Estimates, from a fitted model

Columns: ML-estimated formation energy [eV/atom]; ML-estimated highest phonon frequency [cm^-1]; ML-estimated modulus of compression [GPa]; ML-estimated average atomic volume [Å³]; ML-estimated thermal conductivity [W/(m K)]
monoclinic AsClO (space group P2_1/c, no. 14) -1.1, 740, 13.7, 21.5, 2.02
La4As3 -1.5, 192, 75, 27.9, 2.30
LaAlOF4 -4.1, 760, 90, 12.40, 2.85
orthorhombic LaFeSe3 (space group Pnma, no. 62) -1.3, 244, 64, 23.1, 1.19
KRb2N 0.13, 284, 14.6, 34.9, 1.31
orthorhombic Mg3Ge (space group Pmmn, no. 59) -0.21, 284, 48.3, 20.6, 25.8
Na3PSe3O -1.2, 886, 23.4, 23.3, 0.74
La2Pt -0.9, 138, 55, 29.2, 3.70
Al2BaO7P2 -3.1, 1153, 60, 15.53, 2.64
Zr5In3 -0.42, 236, 96, 22.6, 4.33
TlHgCl3 -0.9, 273, 20.4, 28.2, 0.336
Al3N -0.53, 576, 103, 13.99, 23.1
CrMg5O8 -2.7, 811, 127, 10.51, 5.3
Bi3NbO7 -1.8, 840, 75, 14.65, 0.88
Ag2FeSiSe4 -0.37, 406, 54, 23.5, 0.51
GaAs0.9N0.1 -0.38, 428, 79, 21.4, 9.7